Surrogate-model predictions

formula  symmetry  system  functional  remark  location of ε(+4/+2) above the valence band edge [eV]
HfO2  Pca21  Te_O-W_Hf complex  estimated HSE06  shallow levels aren't counted  1.4